Machine-learning estimates, not calculations

[surrogate hybrid DFT (HSE06)] cubic boron nitride [F-43m, #216], Ta dopant on a B site paired with a Si dopant on a B site: pairing energy (neutral defects, energy released on pairing) = 1.72 eV
[ML-estimated hybrid DFT (HSE06)] zinc-blende Si0.5Ge0.5, Zn dopant on a Si site paired with a Bi dopant on a Si site, ordered alloy: pairing energy (Bi(Si)^+ + Zn(Si)^- ⇌ (Bi(Si)-Zn(Si))^0, energy released on pairing) = 0.38 eV
[surrogate hybrid DFT (HSE06)] HfZrO4 [Pc], Ga on Hf's site next to S on O's site, an ordered alloy: pairing energy (Ga(Hf)^- + S(O)^2+ ⇌ (Ga(Hf)-S(O))^+, energy released on pairing) = 1.66 eV
[ML-predicted hybrid DFT (HSE06)] 2H-MoS2 [P63/mmc], Ge on Mo's site next to W on Mo's site: pairing energy (Fermi level in the middle of the gap, energy released on pairing) = -0.13 eV
[surrogate hybrid DFT (HSE06)] monoclinic gallia, Si dopant on a Ga site paired with a P dopant on an O site: pairing energy (Fermi level at the conduction band minimum, energy released on pairing) = 0.35 eV
[ML-predicted hybrid DFT (HSE06)] diamond-cubic germanium, substitutional Zr paired with substitutional Bi: pairing energy (Fermi level at the valence band maximum, energy released on pairing) = 0.12 eV
[estimated hybrid DFT (HSE06)] wurtzite gallium mononitride [P6_3mc, #186], vanadium interstitial paired with a Zr dopant on a Ga site: pairing energy (neutral defects, energy released on pairing) = 0.63 eV
[ML-hybrid DFT (HSE06)] wurtzite AlN [P63mc], Ge on Al's site next to interstitial Na: pairing energy (Ge(Al)^- + Na(i)^- ⇌ (Ge(Al)-Na(i))^2-, energy released on pairing) = 1.26 eV
[ML-hybrid DFT (HSE06)] cassiterite (tin(IV) oxide), Mo dopant on a Sn site paired with a Mo dopant on a Sn site: pairing energy (Mo(Sn)^+ + Mo(Sn)^+ ⇌ (Mo(Sn)-Mo(Sn))^2+, energy released on pairing) = 0.16 eV
[estimated hybrid DFT (HSE06)] rutile germanium oxide [P4_2/mnm, #136], Zn dopant on a Ge site paired with a N dopant on an O site: pairing energy (N(O)^2+ + Zn(Ge)^0 ⇌ (N(O)-Zn(Ge))^2+, energy released on pairing) = 3.23 eV
[surrogate hybrid DFT (HSE06)] bixbyite indium sesquioxide [Ia-3, #206], vanadium interstitial paired with a Mg dopant on an In site: pairing energy (Mg(In)^- + vanadium(i)^2+ ⇌ (Mg(In)-vanadium(i))^+, energy released on pairing) = 1.3 eV
[surrogate hybrid DFT (HSE06)] α-quartz silicon(IV) oxide [P3_221, #154], Ca dopant on a Si site paired with an As dopant on a Si site: pairing energy (Fermi level at the valence band maximum, energy released on pairing) = 0.19 eV
[surrogate hybrid DFT (HSE06)] monoclinic indium gallium zinc oxide [P2/m, #10], Hf dopant on a Ga site paired with a Ba dopant on an In site, ordered alloy: pairing energy (neutral defects, energy released on pairing) = 2.65 eV
[ML-predicted hybrid DFT (HSE06)] rhombohedral lanthanum aluminum oxide, W dopant on a La site paired with a Sr dopant on a La site: pairing energy (Fermi level at the conduction band minimum, energy released on pairing) = -0.19 eV
[ML-predicted hybrid DFT (HSE06)] monoclinic HfO2 [P21/c], Al on Hf's site next to Se on O's site: pairing energy (Al(Hf)^- + Se(O)^6+ ⇌ (Al(Hf)-Se(O))^5+, energy released on pairing) = 3.87 eV
[ML-hybrid DFT (HSE06)] diamond (carbon), N interstitial paired with substitutional S: pairing energy (neutral defects, energy released on pairing) = 3.67 eV